Approximate values: calculated results with some random noise added.

What does approximate r2SCAN+rVV10 with HSE06 band edges give for the band offset VBM(HfO$_2$) − VBM(GeO$_2$) of a ferroelectric orthorhombic HfO$_2$ (210)/trigonal GeO$_2$ (10$\bar{1}$0) stack? about 0.41 eV.
The upper bound on the 3D migration barrier for V$_{Y}$-mediated Ga$_{Y}$ diffusion in rhombohedral YOF (triply negative), according to approximate r2SCAN, is about 3.95 eV.
Question: For a pair made of hydrogen in an interstitial position and hafnium-site strontium in ordered Hf$_{0.5}$Zr$_{0.5}$O$_2$ (Pc, alloy with ordered site occupancy) (remark: the host may rearrange around Sr_Hf–H_i(+2); the host may rearrange around Sr_Hf(+1)), what is the pair binding energy (Sr$_{Hf}^{+}$ + H$_{i}^{+}$ -> (Sr$_{Hf}$–H$_{i}$)$^{2+}$, > 0 is attractive) in approximate r2SCAN? Answer: -0.01 eV.
For a pair made of a selenium vacancy and zinc-site aluminum in sphalerite ZnSe (remark: the host may rearrange around Al_Zn–v_Se(0)), approximate HSE06 gives the pair binding energy (neutral pair from neutral constituents, > 0 is attractive) as about -0.4 eV.
Method: approximate HSE06; property: barrier to migration in the [0 1 0] direction; structure: Ga$_{i}$ migration in θ-Al$_2$O$_3$ (singly positive); value: 0.5 eV.
